Estimated by a model fitted to DFT

Crystal; Theory; Remark; Interfacial work of separation [J/m²]
Cu (100)/Se (101̄0) stack; ML-predicted r²SCAN+rVV10; this method failed a lab check: work of separation; 1.8
P6/mmm BaAg5(11-21) on P21/m Nb2Se3(10-1); ML-predicted r²SCAN+rVV10; -; 1